Approximate values: calculated results with some random noise added.

For the interface separation energy of the Sn(100)–B-terminated W2B(001) interface, approximate r2SCAN+rVV10 yields about 1.42 J/m².
Approximate r2SCAN puts the unrelaxed W_sep for a film of largely disordered Ni3Zr on amorphous ZrO2, interfacial oxygen 7 nm⁻² (remark: a learned potential made the glass) at about 3.93 J/m².
Using approximate r2SCAN, we find that the unrelaxed W_sep for Mo3Mn on amorphous ZrO2 (remark: a learned potential made the glass) is about 3.27 J/m².
Approximate r2SCAN predicts the E_mig for 3D diffusion for migration of the Ti_Ta–V_Ta pair in rock-salt TaC (remark: The lowest form has the vacancy as far from the guest as the definition allows, so they may repel, and be kept together only by the definition) to be about 5.26 eV.
The interface segregation energy with respect to a bulk-like site in GaAs obtained with approximate HSE06 for Al0.25Ga0.75As on (001) GaAs with Te substitution for As at the interface (1.56×10¹⁴ atoms/cm²) is about -0.03 eV.
In this work, the hole injection barrier for Fm-3m ZrN(100) on Pnma NaMgF3(101) (remark: this method failed a lab check: a barrier's change between two metals on one substrate) at the approximate r2SCAN+rVV10 with HSE06 band edges level is 7.31 eV.
Based on approximate r2SCAN, the E_mig for 3D diffusion for He migration by the interstitial mechanism in TiSi2 (Fddd, C54) is estimated at about 0.04 eV.
We report the approximate r2SCAN unrelaxed W_sep for a film of crystalline NbN on amorphous HfSiO4, interfacial oxygen 7 nm⁻² (remark: a learned potential made the glass) as 2.62 J/m².
Within the approximate HSE06+SOC approximation, the valence band offset ΔE_v (positive if lower in Si0.78125Ge0.125Sn0.09375) for a Si0.71875Ge0.28125/Si0.78125Ge0.125Sn0.09375 heterostructure, strained to Si (001) takes the value -0.1 eV.
